# Machine-learning estimates for known or invented materials (not calculations)

Compound & Space group & Method & Result \\
\hline
CuInZrS3 & Pnma & ML-r2SCAN & bulk elastic modulus 39.9 GPa \\
AgRhHfSe4 & Imma & ML-r2SCAN & ε(0) 20.0 \\